These calculated values have been blurred a little, so none is exact

With approximate HSE06, we obtain for Mg in place of one Si atom beside substitutional C on the O sublattice in α-quartz SiO2 (remark: the host may rearrange around Mg_Si(0)) a binding energy associated with C_O(0) + Mg_Si(0) → C_O–Mg_Si(0) of 5.28 eV. With approximate HSE06, we obtain for the Al_Hf-Sr_Hf complex in HfZrO4 in Pc (an ordered alloy) (remark: the host may rearrange around Al_Hf–Sr_Hf(0)) a charge-neutral pair binding energy of 0.87 eV. Calculations on interstitial hydrogen next to a N_i interstitial in monoclinic HfO2 with approximate HSE06 (remark: H_i–N_i can rearrange into a lower defect; N_i can rearrange into a lower defect) yield a binding energy for all-neutral constituents of 4.09 eV.